Estimates, from a fitted model

For each compound: ML-estimated c lattice parameter [angstroms]; ML-estimated atomic volume [Å³/atom]; ML-estimated point of fusion [K]; ML-estimated θ_D [K]
Tm₃Ni₂₉Si₄B₁₀ [P4/nmm, #129] 6.3, 10.68, 1600, 430
Y₂Si₄Co₃ [P4₁2₁2, #92] 8.1, 15.10, 1700, 510
CCl0.4F2NO1.6Sb [I-4] 9.8, 16.35, 470, 200
Co0.2Pt1.8 [P4/mmm] 4.95, 14.65, 1800, 260
CrFe(PbO3)2 [P4mm] 6.2, 13.93, 1200, 250
LuMn₆Si₅Ga [P6/mmm, #191] 8.2, 13.41, 1600, 550
Ni₄GeN₄ [P6₃mc, #186] 6.4, 10.10, 1600, 530
La₂Ni [I4/mcm, #140] 7.2, 27.6, 910, 160
Pr₂BBr [P6₃/mmc, #194] 18.6, 24.7, 1500, 230
Li₂Mg₂Si₂O₇ [P6₁22, #178] 10.0, 10.11, 1600, 740
Ba₃Nb₆Ge₄O₂₃ [P6̄2m, #189] 8.7, 14.36, 1600, 410
Ca₃Al₇Cd₂ [R3̄m, #166] 18.1, 21.5, 1200, 390
Ho₆Sb₂Mo [P6̄2m, #189] 5.4, 26.8, 1800, 220
NaMgCoF₆ [P4₂/mnm, #136] 8.7, 11.97, 1100, 450
NdIn₂BrO₄ [P4/mmm, #123] 9.8, 16.17, 1800, 320
K₃V₂Br₉ [P6₃/mmc, #194] 12.1, 30.5, 800, 140
Cr₁.₈₂Ba₀.₁₈NiO₄ [I4/mmm, #139] 11.3, 10.41, 2100, 510
Re₃Se₂.₁Te₄.₉Br₇ [P31c, #159] 9.5, 29.6, 750, 140
Hf₅Ga₁.₅Sn₁.₅ [P6₃/mcm, #193] 5.3, 20.5, 2000, 260
Na₄BaP₂ [R3̄m, #166] 21.1, 26.2, 1100, 300
Tl₃Mo₂Cl₉ [P6₃/m, #176] 9.2, 26.3, 740, 150
BaHg₂ [P6/mmm, #191] 4.73, 30.6, 940, 130
Hg₀.₉₄Ba₁.₉Sr₀.₁CuO₄.₀₈ [P4/mmm, #123] 11.7, 17.70, 1500, 260
Ca2CoClO3 [P4/nmm] 14.8, 14.04, 1500, 390